## IrO₂/Si(100) stack
ML-r²SCAN with HSE06 band edges results
remark: this method failed a lab check
electron barrier: 0.56 eV

## YIn₃/Si(111) stack
ML-r²SCAN with HSE06 band edges results
remark: this method failed a lab check
electron barrier: 0.32 eV

## Ti on SiGe(001)
ML-r²SCAN with HSE06 band edges results
remark: this method failed a lab check
electron barrier: 0.46 eV

## LaOs₂/Si(110) stack, with segregated Hf
ML-r²SCAN with HSE06 band edges results
remark: this method failed a lab check
electron barrier: 0.37 eV

## NiAs₂/c-BN(110) stack
ML-r²SCAN with HSE06 band edges results
remark: this method failed a lab check
electron barrier: 2.81 eV

## Zr2Ni on SiGe(001)
ML-r²SCAN with HSE06 band edges results
remark: this method failed a lab check
electron barrier: 0.50 eV

## PtGe2 on α-Ga2O3(0001)
ML-r²SCAN with HSE06 band edges results
remark: this method failed a lab check
electron barrier: 1.38 eV

## Sr5Si3 on 3C-SiC(110)
ML-r²SCAN with HSE06 band edges results
remark: this method failed a lab check
electron barrier: 0.61 eV

## WB₂/6H-SiC(000-1) stack
ML-r²SCAN with HSE06 band edges results
remark: this method failed a lab check
electron barrier: 0.38 eV

## Ni3Si on AlGaN2(0001)
ML-r²SCAN with HSE06 band edges results
remark: this method failed a lab check
electron barrier: 2.19 eV

## VPt/GaP(100) stack
ML-r²SCAN with HSE06 band edges results
remark: this method failed a lab check
electron barrier: 1.16 eV

## ErAs/ZnO(0001) stack
ML-r²SCAN with HSE06 band edges results
remark: this method failed a lab check; 4f levels left out
electron barrier: -0.68 eV

## NbB/AlN(0001) stack
ML-r²SCAN with HSE06 band edges results
remark: this method failed a lab check
electron barrier: 2.79 eV

## Au3Cu on β-Ga2O3(001)
ML-r²SCAN with HSE06 band edges results
remark: this method failed a lab check
electron barrier: 1.44 eV

## Pt₃Pb/Ge(100) stack
ML-r²SCAN with HSE06 band edges results
remark: this method failed a lab check
electron barrier: 0.66 eV

## WB/AlGaN₂(000-1) stack
ML-r²SCAN with HSE06 band edges results
remark: this method failed a lab check
electron barrier: 1.27 eV

## RhTe2 on AlGaN2(000-1)
ML-r²SCAN with HSE06 band edges results
remark: this method failed a lab check
electron barrier: 3.04 eV

## ScPd₂Ga/ZnO(0001) stack
ML-r²SCAN with HSE06 band edges results
remark: this method failed a lab check
electron barrier: -0.75 eV

## ZrIr₃/6H-SiC(0001) stack
ML-r²SCAN with HSE06 band edges results
remark: this method failed a lab check
electron barrier: 1.22 eV

## MgIr2 on Si(111)
ML-r²SCAN with HSE06 band edges results
remark: this method failed a lab check
electron barrier: 0.64 eV

## ScNiSi/SiGe(110) stack
ML-r²SCAN with HSE06 band edges results
remark: this method failed a lab check
electron barrier: 0.53 eV

## Hf₅Si₃/Si(110) stack, with segregated N
ML-r²SCAN with HSE06 band edges results
remark: this method failed a lab check
electron barrier: 0.40 eV

## HfSi/AlGaN₂(000-1) stack
ML-r²SCAN with HSE06 band edges results
remark: this method failed a lab check
electron barrier: 1.51 eV

## PdSn/AlN(0001) stack
ML-r²SCAN with HSE06 band edges results
remark: this method failed a lab check
electron barrier: 2.56 eV